Surrogate-model predictions

Within surrogate r2SCAN, interstitial Be diffusion in WS2 (P63/mmc) (bulk 2H, charge +2) is found to have an energy barrier for diffusion (excluding formation) of 0.59 eV.